Machine-learning estimates, not calculations

crystal; functional; remark; work of separation per unit area [J/m2]
film of IrSi(010) on CsN3(100); ML-estimated r²SCAN+rVV10; this method failed a lab check: work of separation; 0.96
film of trigonal SiO2(10-10) on trigonal GeO2(10-10); ML-estimated r²SCAN+rVV10; -; 4.46
R-3m KPrO2(10-14) on P21/m ZrS3(001); ML-estimated r²SCAN+rVV10; -; 0.6
film of Cu2CdGeTe4(001) on BeO2H2(011); ML-estimated r²SCAN+rVV10; -; 0.25
film of Y2BiO2(001) on VIr3(111); ML-estimated r²SCAN+rVV10; -; 3.28
P63mc AlN(10-10) on Fm-3m K2PtCl6(100); ML-estimated r²SCAN+rVV10; -; 0.56
film of Hf3Si2(100) on W2C(101); ML-estimated r²SCAN+rVV10; -; 4.72
P6422 TaSi2(0001) on P4/nmm LiOH(001); ML-estimated r²SCAN+rVV10; this method failed a lab check: work of separation; 0.59
film of Rh(111) on PdCoO2(01-12); ML-estimated r²SCAN+rVV10; -; 2.73
film of TiO2(112) [I41/amd] on Ga2AsP(001) [zincblende (100)]; ML-estimated r²SCAN+rVV10; -; 0.87
film of LuRh2(100) on Zr(10-10); ML-estimated r²SCAN+rVV10; -; 4.73
P42/nmc ZrO2(100) on Pnnm RuSb2(110); ML-estimated r²SCAN+rVV10; -; 0.79
film of Hf3Si2(100) on BaTiF6(10-10); ML-estimated r²SCAN+rVV10; this method failed a lab check: work of separation; 1.51
Fm-3m LaH2(110) on Pm-3m Ni3Ge(110); ML-estimated r²SCAN+rVV10; -; 2.52
film of Co2FeAl(110) on ZnAl2O4(100); ML-estimated r²SCAN+rVV10; this method failed a lab check: work of separation; 1.75
film of Si(111) on CaCd2P2(10-11); ML-estimated r²SCAN+rVV10; -; 1.26